Estimates, from a fitted model

"Cu₁.₈₅₄Ag₀.₂₀₆Zn₁.₀₂Ge₀.₅₇Si₀.₄₁Se₄","ML-estimated band gap","1.70 electron-volts"

- Cs3PbBr5: ML-estimated band gap energy ~ 3.67 eV